Surrogate-model predictions

surrogate r2SCAN+rVV10 predicts that P63/mcm Y5Si3(10-10) grown on I4/mmm TiAl3(101) has a work of separation of 2.6 J/m². surrogate r2SCAN+rVV10 gives B-ended Ta2B(001) (CuAl2 type) with a Ca(111) overlayer (remark: this method has passed no lab check, and failed one on pairs that react) a work of separation of 2.5 J/m². surrogate r2SCAN+rVV10 gives I4/mmm In(110) grown on P63/mmc Cd(10-11) a work of separation of 1.1 J/m². surrogate r2SCAN+rVV10 gives I4/mcm Hf2Ge(101) grown on Pm-3m PrHg(110) a work of separation of 2.1 J/m². surrogate r2SCAN+rVV10 gives P42/mnm MoO2(100) grown on P4/nmm CuMnAs(100) a work of separation of 1.3 J/m². surrogate r2SCAN+rVV10 predicts that Pm-3m Ti3AlN(110) grown on Pm-3n V3Sn(100) has a work of separation of 4.3 J/m². surrogate r2SCAN+rVV10 predicts that P63/mmc Mo2GaC(10-12) grown on R-3m PdCoO2(01-12) has a work of separation of 2.3 J/m². surrogate r2SCAN+rVV10 predicts that Cmmm Nb5B6(010) grown on F-43m ScAuSn(110) (remark: this method failed a lab check: work of separation) has a work of separation of 3.3 J/m².